Machine-learning estimates, not calculations

compound & space group & system & functional & result \\
\hline
monoclinic HfO2 & P21/c & complex of Be on the Hf site and Cu on the Hf site & ML-HSE06 & binding energy (positive if they attract) (Be_Hf(-2) + Cu_Hf(-1) → Be_Hf–Cu_Hf(-3)) 0.56 eV \\
α-Al2O3 & R-3c & Zr_Al substitutional defect and the S_O substitutional defect on neighbouring sites & surrogate HSE06 & pair binding energy at total charge +3 -0.44 eV \\